# Predictions of a model fitted to DFT (not calculations)

ML-DFT (r2SCAN) run on LaRh2As2 [P4/nmm] finished: formation energy = -1.1 eV/atom
ML-DFT (r2SCAN) run on LiLaSe₂ [No. 2] finished: shear modulus = 21 GPa